Machine-learning estimates, not calculations

estimated r2SCAN+rVV10 predicts that MgF$_{2}$(100) grown on CrN(100) has a work of separation per unit area of 1.2 J m⁻². estimated r2SCAN+rVV10 predicts that Fm-3m ScSb(100) on I4/mmm In(101) has a work of separation per unit area of 0.84 J m⁻².